Estimates, from a fitted model

Each compound, then its ML-estimated lattice constant a [Å]
InTa2 [#136] | 4.618
Ba2Sr2CuP2O2 [#139] | 4.738
Mn2InTaO6 [R-3] | 5.464
Cr2Te5O16 [#139] | 6.67
BaAu2Br8 [I-4] | 10.61
Cs2LiBi0.1Sb0.9Br6 [#225] | 10.95
CaW0.52Mo0.48O4 [#88] | 5.279
Sr3Nb2NiO9 [#164] | 5.386